Estimated by a model fitted to DFT

estimated HSE06 run on HfO2 (hafnium oxide) (No. 29), complex formed by a substitutional Te impurity at the O site and a substitutional F impurity at the O site finished: binding energy (positive if they attract) (between neutral defects) = 0.61 eV
ML-estimated HSE06 run on alpha-tin monoxide (No. 129), complex formed by a substitutional Te impurity at the O site and a substitutional Nb impurity at the Sn site finished: binding energy (positive if they attract) (Fermi level at the valence band's top) = 0.19 eV